Properties predicted by machine learning (not first-principles results).

According to ML-r²SCAN+rVV10, CaBi4O9 [P-3] (remark: without LO-TO splitting) has a highest zone-center phonon frequency of 602 cm-1.